Rough figures, taken from calculations and perturbed at random.

Evaluating the Gibbs energy of GB segregation for In dissolved in Ir at 400 K with approximate DFT-r2SCAN gives about -1.01 eV.
For reference, the approximate DFT-r2SCAN Gibbs energy of GB segregation for Mg dissolved in Co at 400 K is about -0.3 eV.
Applied to Mn-doped hcp-Co at 850 K, approximate DFT-r2SCAN gives the Gibbs energy of GB segregation as about -0.18 eV.
In the case of B in Pd at 450 K, the Gibbs energy of GB segregation from approximate DFT-r2SCAN is -0.30 eV.
Density functional theory with approximate DFT-r2SCAN puts the Gibbs energy of GB segregation for Ca dissolved in W at 700 K at about -1.50 eV.
The value we adopt for the approximate DFT-r2SCAN Gibbs energy of GB segregation of Ca dissolved in Al at 550 K is -1.01 eV.
If approximate DFT-r2SCAN is used for Ca in Ti at 500 K, the resulting Gibbs energy of GB segregation is -0.25 eV.
